Surrogate-model predictions

At the ML-predicted r2SCAN+rVV10 level, a cubic Laves phase YNi₂ (100)/hexagonal YGa₂ (0001) stack shows a separation work of 3 J m-2.

According to ML-predicted r2SCAN+rVV10, a rhombohedral MoS₂ (0001)/cubic NaF (100) stack has a separation work of 0.3 J m-2.